Estimates, from a fitted model

ML-estimated bulk modulus [GPa]:
Mg4PdZr2, 73
Na2BiInH5NO9, 38
B2PO4, 42
MoP12O33, 33
Fe0.465Ni0.465S, 80
Ni0.97O1.6Mn0.4, 170
YCr (space group Cmcm), 62
Rb2TiF6, 24
Zr2Er2O7, 170
Co12Yb, 150
ZnTbP, 90
CdSb2, 34
VHf3Fe8 (space group P6_3/mmc), 180
MnPO, 100
SrBr0.3N1.7O6, 35
In2Sn2S7, 38